Estimates for ideal, clean interfaces

[ML-predicted r2SCAN+rVV10] P63/mmc BaAgSb(0001) on R-3m Bi2Se3(0001): work of separation = 0.52 J m-2
[ML-predicted r2SCAN+rVV10] HfSiO4(110) [I41/amd]/SrHCl(001) [P4/nmm] stack: work of separation = 0.28 J m-2
[ML-predicted r2SCAN+rVV10] I4/mmm NbPd3(101) on P3121 IrGe4(10-10): work of separation = 3.69 J m-2
[ML-predicted r2SCAN+rVV10] LaZn(100) [Pm-3m]/CsS(010) [Immm] stack (remark: this method failed a lab check: work of separation): work of separation = 1.53 J m-2
[ML-predicted r2SCAN+rVV10] Mo3Te4(01-12) [R-3]/Ti3AlN(110) [Pm-3m] stack: work of separation = 2.44 J m-2
[ML-predicted r2SCAN+rVV10] Au(100) [Fm-3m]/HoS(100) [Fm-3m] stack: work of separation = 1.97 J m-2
[ML-predicted r2SCAN+rVV10] Ti-terminated Ti5Si3(0001) (Mn5Si3 structure)/Na(110) interface (remark: this method has passed no lab check, and failed one on pairs that react): work of separation = 1.09 J m-2
[ML-predicted r2SCAN+rVV10] TmTl(100) [Pm-3m]/TiSi2(111) [Fddd] stack: work of separation = 2.91 J m-2
[ML-predicted r2SCAN+rVV10] Fm-3m TaC(100) on Pnma IrSi(011): work of separation = 2.12 J m-2
[ML-predicted r2SCAN+rVV10] LaZn(100) [Pm-3m]/FeNi3(100) [Pm-3m] stack: work of separation = 3.79 J m-2
[ML-predicted r2SCAN+rVV10] YOF(0001) [R-3m]/Ta3N5(001) [Cmcm] stack: work of separation = 0.89 J m-2
[ML-predicted r2SCAN+rVV10] HfRu(110) [Pm-3m]/CaTiO3(010) [Pnma] stack (remark: this method failed a lab check: work of separation): work of separation = 2.39 J m-2
[ML-predicted r2SCAN+rVV10] BaTe2(112) [I4/mcm]/SnS(100) [Pnma] stack: work of separation = 0.41 J m-2
[ML-predicted r2SCAN+rVV10] Zr3Al3C5(0001) [P63/mmc]/Co2MnGa(110) [Fm-3m] stack: work of separation = 3.34 J m-2
[ML-predicted r2SCAN+rVV10] InP(100) [F-43m]/BeTe(110) [F-43m] stack: work of separation = 1.01 J m-2
[ML-predicted r2SCAN+rVV10] Co2FeAl(111) [Fm-3m]/CuInO2(01-12) [R-3m] stack (remark: this method failed a lab check: work of separation): work of separation = 1.95 J m-2
[ML-predicted r2SCAN+rVV10] Cmcm Pd3S(001) on I-4 Ni3P(100): work of separation = 2.92 J m-2
[ML-predicted r2SCAN+rVV10] BaNb4O6(001) [P4/mmm]/ZrN(100) [Fm-3m] stack: work of separation = 1.44 J m-2
[ML-predicted r2SCAN+rVV10] CaGe2O5(010) [P-1]/GeSe(100) [Pnma] stack: work of separation = 0.38 J m-2
[ML-predicted r2SCAN+rVV10] Al(111) [Fm-3m]/LaMg(111) [Pm-3m] stack: work of separation = 2.04 J m-2
[ML-predicted r2SCAN+rVV10] TaGe2(0001) [P6222]/C(111) [Fd-3m] stack (remark: this method failed a lab check: work of separation): work of separation = 5.02 J m-2
[ML-predicted r2SCAN+rVV10] Pm-3m YbPd(110) on F-43m GaSb(100) (remark: this method failed a lab check: work of separation): work of separation = 1.77 J m-2
[ML-predicted r2SCAN+rVV10] Pnma TiSi(001) on C2/c Cu6Sn5(001): work of separation = 2.37 J m-2
[ML-predicted r2SCAN+rVV10] Pm-3m YbPd(110) on I4/mmm In(001): work of separation = 1.93 J m-2
[ML-predicted r2SCAN+rVV10] ZnTiO3(0001) (ilmenite structure)/Sr(001) interface (remark: this method failed a lab check: a work of adhesion's change between two substrates): work of separation = 1.9 J m-2
[ML-predicted r2SCAN+rVV10] C2/m NbSb2(20-1) on Pnma PtSi(011): work of separation = 1.65 J m-2
[ML-predicted r2SCAN+rVV10] Mn2Au(001) [I4/mmm]/TiSb2(112) [I4/mcm] stack: work of separation = 2.51 J m-2
[ML-predicted r2SCAN+rVV10] GaP(111)B [F-43m]/CaMg2Sb2(0001) [P-3m1] stack: work of separation = 1.39 J m-2
[ML-predicted r2SCAN+rVV10] Na(110) [Im-3m]/Ag2BaGeS4(001) [I-42m] stack (remark: this method failed a lab check: work of separation): work of separation = 0.71 J m-2
[ML-predicted r2SCAN+rVV10] KBr(001) (rock salt structure)/Ce(111) interface (remark: this method failed a lab check: a work of adhesion's change between two substrates): work of separation = 0.43 J m-2
[ML-predicted r2SCAN+rVV10] VB(111) [Cmcm]/Ag3PSe4(110) [Pmn21] stack (remark: this method failed a lab check: work of separation): work of separation = 1.77 J m-2
[ML-predicted r2SCAN+rVV10] CoGe2(201) [Cmce]/NbN(10-11) [P-6m2] stack: work of separation = 3.33 J m-2